compound  space group  method  electron band mass [mₑ]
Sr4CuZnW2O12  P4/m  ML-r²SCAN+U  1.93